{"compound": "CdAlAsSe", "space_group": "#160", "system": "neutral Va_Se center, Se-rich", "method": "ML-r2SCAN+rVV10", "E_f [eV]": 2.76}
{"compound": "CoGaAl2O6", "space_group": "#13", "system": "neutral Va_Co center, Co-rich", "method": "ML-r2SCAN meta-GGA", "E_f [eV]": 6.74}